Estimates for ideal, clean interfaces

At the surrogate r2SCAN+rVV10 level, tetragonal WSi2(101) deposited on cubic LaMg2(110) shows a work of separation W_sep of 2.9 J m-2.
At the surrogate r2SCAN+rVV10 level, hexagonal Ti(0001) deposited on cubic Rb2Se(110) (remark: this method failed a lab check: work of separation) shows a work of separation W_sep of 1 J m-2.
At the surrogate r2SCAN+rVV10 level, P4/mmm MnGa(001) on R-3m KLaS2(10-14) (remark: this method failed a lab check: work of separation) shows a work of separation W_sep of 1 J m-2.
According to surrogate r2SCAN+rVV10, orthorhombic BaZnF4(010) deposited on monoclinic AlWO4(20-1) has a work of separation W_sep of 0.5 J m-2.
According to surrogate r2SCAN+rVV10, monoclinic Bi2In4S9(001) deposited on tetragonal ZnSiAs2(110) has a work of separation W_sep of 1 J m-2.
According to surrogate r2SCAN+rVV10, β-Mo2N(001) deposited on orthorhombic CrB(010) has a work of separation W_sep of 5.9 J m-2.
At the surrogate r2SCAN+rVV10 level, L21 Co2MnSn(111) deposited on rhombohedral Bi2Te3(0001) (remark: this method failed a lab check: work of separation) shows a work of separation W_sep of 1.8 J m-2.
According to surrogate r2SCAN+rVV10, Pm-3m TmAu(110) on R-3c Zr3O(0001) has a work of separation W_sep of 3 J m-2.
According to surrogate r2SCAN+rVV10, cubic CoSi(110) deposited on rhombohedral Bi3Se4(0001) has a work of separation W_sep of 1.1 J m-2.
At the surrogate r2SCAN+rVV10 level, cubic RhSi(111) deposited on cubic K2O(111) (remark: this method failed a lab check: work of separation) shows a work of separation W_sep of 0.7 J m-2.
According to surrogate r2SCAN+rVV10, orthorhombic FeP2(010) deposited on orthorhombic AlInN2(010) [wurtzite (10-10)] has a work of separation W_sep of 1.9 J m-2.
At the surrogate r2SCAN+rVV10 level, hexagonal Pd2Si(0001) deposited on monoclinic Sr2Ru3O10(100) shows a work of separation W_sep of 1.9 J m-2.
At the surrogate r2SCAN+rVV10 level, rhombohedral Ba3Nb2O8(0001) deposited on rhombohedral Ca2Pt3O8(0001) shows a work of separation W_sep of 1.9 J m-2.
According to surrogate r2SCAN+rVV10, rhombohedral LiCoO2(10-14) deposited on rhombohedral La4Ti3O12(10-14) has a work of separation W_sep of 1 J m-2.
At the surrogate r2SCAN+rVV10 level, NaCl-type LaBi(100) deposited on face-centered cubic Ag(100) shows a work of separation W_sep of 1.3 J m-2.
At the surrogate r2SCAN+rVV10 level, orthorhombic ScGe(010) deposited on orthorhombic Ru2Si(010) shows a work of separation W_sep of 3.1 J m-2.
According to surrogate r2SCAN+rVV10, cubic TaN(100) deposited on bcc Cr(110) has a work of separation W_sep of 3 J m-2.
At the surrogate r2SCAN+rVV10 level, rhombohedral Pd20Te7(01-12) deposited on α-Pt2Si(100) shows a work of separation W_sep of 2.6 J m-2.
According to surrogate r2SCAN+rVV10, Im-3 IrP3(100) on F-43m AlAs(100) has a work of separation W_sep of 1.8 J m-2.
According to surrogate r2SCAN+rVV10, cubic NbO(100) deposited on SiC(100) (F-43m) (remark: this method failed a lab check: work of separation) has a work of separation W_sep of 5.5 J m-2.
According to surrogate r2SCAN+rVV10, P-6m2 LiPd(0001) on I41/a ZrGeO4(103) (remark: this method failed a lab check: work of separation) has a work of separation W_sep of 3.4 J m-2.
At the surrogate r2SCAN+rVV10 level, CuAu(101) on ZnGa2O4(001) (spinel structure) (remark: this method failed a lab check: a work of adhesion's change between two substrates) shows a work of separation W_sep of 1 J m-2.
At the surrogate r2SCAN+rVV10 level, tetragonal Mo2B(101) deposited on D022 NbGa3(112) shows a work of separation W_sep of 3.8 J m-2.
At the surrogate r2SCAN+rVV10 level, Nb(110) on LaPO4(001) (monazite structure) (remark: this method failed a lab check: a work of adhesion's change between two substrates) shows a work of separation W_sep of 1.2 J m-2.